Estimates, from a fitted model

# ML-estimated band gap [electronvolts]
Cs3LiGeO4: 4.53
Sr2FeSbO5.99Si0.01 (P21/c, No. 14): 2.35
Al2Te2O7: 4.38
Ba2ScAgS4: 2.38
Cd0.72Ca0.28O: 2.93
K2Cu2Si4O11: 3.20
CeSc2AlO6: 3.31
Ba2LuMoSe6: 0.76
Pr0.2Bi0.8I3: 1.74
C0.06B0.94N: 5.73
RbAuCl3: 1.70
Zn3In2O6: 2.87
Pbam Er2SnS5: 1.51
Ba4GeS6: 2.96
CrP0.97Sb0.03S4: 1.38
Ga1.8Sn0.2Te2Se: 1.25
CuBi2Se4: 0.36
K2Co0.95Zn0.05Se2: 1.89
VCu3Se0.36S3.64: 1.34
LiInTeSe: 2.16
AgRb0.03Ga0.97GeSe4: 2.01
LiIn(SnTe3)2: 0.85
Tl0.1032Zn1.16Cu1.6168Sn0.99Se4: 1.10
LaCdPO: 1.97